Properties predicted by machine learning for real and hypothetical materials

ML-DFT-r2SCAN run on amorphous Si40Hf39Al21 oxide (remark: a learned potential made the glass) finished: static k value = 9.1
ML-DFT-r2SCAN run on orthorhombic ScMgAu (No. 62) finished: modulus of rigidity = 28.2 GPa
ML-DD-RSH-CAM run on spinel ZnSc2S4, Zn_S center (remark: further charges may be stable) finished: (+/0) CTL above the VBM = 1.97 eV
ML-DFT-r2SCAN run on film of MgCd on amorphous Al2O3 (remark: a learned potential made the glass) finished: rigid work of separation = 1.43 J/m2
ML-DFT-PBEsol run on orthorhombic Cs2Pt2Cu4Ge5 (No. 42) finished: modulus of rigidity = 18.8 GPa
ML-DFT-r2SCAN run on orthorhombic Y7Ga2NiGe8 (No. 65) finished: intraband plasma frequency = 2.83 eV
ML-r2SCAN+rVV10 run on hexagonal CuCoCr2Te6 (No. 189) finished: modulus of rigidity = 19.7 GPa
ML-DFT-r2SCAN run on Be2Zn5Ni6Ge4 (R3) finished: electron-phonon resistivity at 300 K = 19.0 uOhm cm
ML-r2SCAN+U run on tetragonal AlCrTaO6 (No. 102) finished: effective hole mass = 2.36 mₑ
ML-DFT-r2SCAN run on monoclinic Ba2Cu (No. 12) finished: bulk elastic modulus = 10.8 GPa
ML-DFT-r2SCAN run on Ba2Ag(BO3)2 (C2/m) finished: effective hole mass = 1.16 mₑ
ML-DFT-r2SCAN run on YRh on BAs(001) finished: interface energy = -0.16 J/m2
ML-r2SCAN+rVV10 with HSE06 band edges run on monoclinic Ca2(OH)2IBr (No. 8), v_O center, in the growth limit that most favours this defect (remark: further charges may be stable) finished: defect formation energy with EF halfway between the VBM and CBM = 1.86 eV
ML-r2SCAN+rVV10 run on body-centered cubic Na(110)/B1 MgO(100) stack (remark: this method failed a lab check) finished: work of separation W_sep = 0.29 J/m2
ML-r2SCAN+rVV10 run on bilayer SeI2 (remark: this method failed a lab check) finished: ideal work of separation = 0.226 J/m2
ML-r2SCAN+rVV10 run on glassy K0.5In0.36Ga0.14O (remark: a learned potential made the glass) finished: energy of formation = -1.87 eV/atom